Machine-learning estimates, not calculations

ML-estimated r²SCAN+rVV10 gives Zr(0001) deposited on HfO₂(1̄11) (baddeleyite type) (remark: this method failed a lab check: a work of adhesion's change between two substrates) a work of separation of 2.3 J/m².
ML-estimated r²SCAN+rVV10 predicts that the Mn₂Au(001) (I4/mmm)/CrI₃(0001) (R3̄) interface (remark: this method failed a lab check: work of separation) has a work of separation of 0.89 J/m².
ML-estimated r²SCAN+rVV10 predicts that the SrPd₅(112̄1) (P6/mmm)/Ti₂AlC(0001) (P6₃/mmc) interface has a work of separation of 4.31 J/m².
ML-estimated r²SCAN+rVV10 predicts that the IrO₂(110) (P4₂/mnm)/BiOI(001) (P4/nmm) interface (remark: this method failed a lab check: work of separation) has a work of separation of 0.57 J/m².
ML-estimated r²SCAN+rVV10 gives the Pt₂Si(112) (I4/mmm)/YGa₂(101̄1) (P6/mmm) interface a work of separation of 2.77 J/m².
ML-estimated r²SCAN+rVV10 predicts that Pnma BaSi2O5(100) on Pm-3m RbHgF3(100) has a work of separation of 1.13 J/m².
ML-estimated r²SCAN+rVV10 predicts that the CuAu(001) (P4/mmm)/NiGe(101) (Pnma) interface has a work of separation of 3.12 J/m².
ML-estimated r²SCAN+rVV10 gives Imm2 Cu2GeTe3(121) on I4/mcm Mo5Ge3(110) a work of separation of 2.62 J/m².
ML-estimated r²SCAN+rVV10 predicts that the NbPd₃(001) (I4/mmm)/Ba₃P₄(010) (Fdd2) interface (remark: this method failed a lab check: work of separation) has a work of separation of 2.04 J/m².
ML-estimated r²SCAN+rVV10 gives the Ta₂Si(211) (I4/mcm)/RuO₂(100) (P4₂/mnm) interface a work of separation of 4.75 J/m².
ML-estimated r²SCAN+rVV10 predicts that the Pd₃S(110) (Cmcm)/Si(110) (Fd3̄m) interface (remark: this method failed a lab check: work of separation) has a work of separation of 3.12 J/m².
ML-estimated r²SCAN+rVV10 gives Pmc21 AlGaN2(010) [wurtzite (10-10)] on Pmn21 Cu2MgSiSe4(010) a work of separation of 0.68 J/m².
ML-estimated r²SCAN+rVV10 gives I4/mmm SrGa4(112) on P6/mmm NbAu2(11-20) a work of separation of 2.44 J/m².
ML-estimated r²SCAN+rVV10 predicts that Ga(010) deposited on rock salt-structured NaCl(001) (remark: this method failed a lab check: a work of adhesion's change between two substrates) has a work of separation of 0.28 J/m².
ML-estimated r²SCAN+rVV10 predicts that the Ba₂In₂O₅(100) (Ima2)/BaZnF₄(010) (Cmc2₁) interface has a work of separation of 0.79 J/m².
ML-estimated r²SCAN+rVV10 gives the C(110) (Fd3̄m)/RbAlF₄(001) (P4/mbm) interface a work of separation of 0.25 J/m².